Estimates only: a machine-learned model predicted what each named method would give, and no value below is a calculation or measurement. Some random noise has been added.

The ML-r2SCAN value of the interfacial segregation energy (energy at the preferred interface site, taking the semiconductor interior as zero) for substitutional Mg on the Ge site located at the Ge(111)/TiGe2 boundary (remark: an idealized interface) is -1.45 eV.
For S at an interstitial site placed at the amorphous Lu0.8Nb0.2O1.7-on-Ge(001) interface (remark: an idealized interface; a learned potential made the glass), the interface segregation energy at the ML-r2SCAN level of theory is -2.3 eV.
At the ML-r2SCAN level, the interface segregation energy (lowest-energy interface site minus semiconductor bulk site) for an interface between Zr3Si2 (U3Si2 type) and Ge(110) containing the Pt interstitial (remark: an idealized interface) is about -2.9 eV.
Question: For an extra Mo atom between lattice sites at the junction of Fe3Si and SiGe(110) (remark: an idealized interface), what is the interfacial segregation energy in ML-r2SCAN? Answer: about -2.6 eV.
